| formula | space group | case | theory | remark | result |
|---|---|---|---|---|---|
| AgSbS2 | C2/c | H interstitial (H(i)), in the growth that favours it most | ML-r2SCAN with HSE06 band edges | further charges may be stable | formation energy with Fermi level in mid gap 1.23 eV |
| Na2SiTeO6 | P-31c | - | ML-HSE | - | electronic permittivity 2.86 |
| Sr2Mg7GaSi6 | C2 | - | ML-r²SCAN | - | predicted band gap 0.00 eV |
| Cu2ZnGeS4 | I-42m | at 300 K | ML-r²SCAN | - | isotopically pure lattice thermal conductivity 9.3 W/(m K) |
| stack with a mixed oxide of strontium (75%) and titanium (25%) between amorphous SiO2 and amorphous HfO2 | - | - | ML-r²SCAN | a learned potential made the glass; this method failed a lab check; the HfO2 is largely crystalline | threshold shift -0.921 V |
| Sr3Ca6In2PbI26 | C2/m | - | ML-r2SCAN+rVV10 | - | mean electron effective mass 1.38 electron masses |
| RhSF | P3m1 | - | ML-HSE | - | electronic permittivity 7.36 |
| La2HgO4 | P-3m1 | - | ML-DD-RSH-CAM with spin-orbit coupling | - | predicted band gap 5.17 eV |
| Zn0.875Mg0.125Te/Hg0.1875Cd0.5Mg0.3125Se on Zn0.125Cd0.875Se(001) | - | - | ML-HSE06+SOC | this method failed a lab check | hole barrier from the first layer into the second 0.87 eV |
| PtIn2 | Pa-3 | - | ML-r²SCAN | - | resistivity at 300 K 9.2 μΩ cm |
| P63/mmc Ru(10-10) on Cmcm YSi(010), fit 3 | - | - | ML-r2SCAN+rVV10 | this method failed a lab check | work of separation 3.63 J/m² |
| (Ta2O5)0.741(ZnO)0.214(Al2O3)0.045 glass | - | - | ML-r2SCAN+rVV10 | a learned potential made the glass | density 7.31 g/cm³ |
| SrIrMg3Ga | Pmma | - | ML-r²SCAN | - | formation energy -0.34 eV per atom |
| Sr2BN2F | Pnma | Se substituting for F (Se(F)) | ML-r2SCAN with HSE06 band edges | further charges may be stable | transition level above valence band (0/-1) 1.02 eV |
| Lu4Cr2Cu2Si2O15 | R3m | - | ML-r2SCANh | - | static dielectric constant 14.7 |
| (20-21) PdNa surface | P6_3/mmc | - | ML-r²SCAN | - | work function 3.02 eV |
| CoAl (110) deposited on Y2SiO5 (−111) (X2 oxyorthosilicate structure) | - | - | ML-r2SCAN+rVV10 with HSE06 band edges | - | electron barrier 2.82 eV |
| CaGdTl2 | P4/mmm | - | ML-r²SCAN | - | plasma frequency 4.39 eV |
| Pt2TiSi | P63/mmc | - | ML-GGA-PBEsol | - | resistivity at 300 K 71 μΩ cm |
| HgMgTe2 | I-42d | Hf substituting for Hg (Hf(Hg)), in the growth that favours it most | ML-r2SCAN+rVV10 with HSE06 band edges | further charges may be stable | formation energy with Fermi level in mid gap 1.50 eV |
| In0.125Ga0.875As0.1875Sb0.8125/In0.25Al0.75As0.5625Sb0.4375 interface (substrate: GaSb(001)) | - | - | ML-HSE06+SOC | this method failed a lab check | hole barrier from the first layer into the second 0.49 eV |
| Na2Sc2GeW4O18 | Cm | - | ML-HSE | - | predicted band gap 4.66 eV |
| K2HI2O6Cl | Pca2_1 | - | ML-r2SCAN and HSE06 | - | electronic permittivity 3.00 |
| stack with Hg oxide between amorphous SiO2 and amorphous HfO2 at a coverage of 10.9×10¹⁴ cations/cm² | - | - | ML-r²SCAN | a learned potential made the glass; this method failed a lab check; the HfO2 is largely crystalline | threshold shift -0.661 V |